Calculated results with some random noise added

Calculations on a pair made of a substitutional magnesium impurity at the silicon site and a substitutional titanium impurity at the silicon site (Mg_Si–Ti_Si) in β-Si₃N₄ with approximate HSE06 (remark: some electrons of Mg_Si–Ti_Si(-3) may be the host's own) yield a (2-/3-) CTL above the VBM of 4.96 eV.
Calculations on a pair made of a substitutional sulfur impurity at the arsenic site and a gallium vacancy (S_As–V_Ga) in zincblende GaAs with approximate HSE06 yield a (-/2-) CTL above the VBM of -0.2 eV.
With approximate HSE06, we obtain for a pair made of a substitutional lanthanum impurity at the hafnium site and a silicon-on-hafnium antisite (La_Hf–Si_Hf) in zircon-type HfSiO₄ a (0/-) CTL above the VBM of 1.22 eV.
Calculations on a substitutional rhenium impurity at the tungsten site (Re_W) in 2H-WSe₂ (space group P6₃/mmc) with approximate HSE06 (remark: the donor level of Re_W is probably too deep) yield a (0/-) CTL above the VBM of 2.03 eV.
With approximate HSE06, we obtain for a pair made of a substitutional lithium impurity at the gallium site and a substitutional titanium impurity at the gallium site (Li_Ga–Ti_Ga) in monoclinic Ga₂O₃ a (0/-) CTL above the VBM of 1.32 eV.
Calculations on La on Zr's site in HfZrO4 (space group Pc) (an ordered alloy) with approximate HSE06 (remark: the host may rearrange around La_Zr(+1)) yield a (+/0) CTL above the VBM of 0.9 eV.
With approximate HSE06, we obtain for a pair made of a substitutional germanium impurity at the zirconium site and a substitutional niobium impurity at the zirconium site (Ge_Zr–Nb_Zr) in monoclinic ZrO₂ (space group P2₁/c) a (-/2-) CTL above the VBM of 3.95 eV.
With approximate HSE06, we obtain for a pair made of a boron vacancy and a hydrogen interstitial (V_B–Hᵢ) in cubic BAs (space group F4̄3m) a (-/2-) CTL above the VBM of 0.81 eV.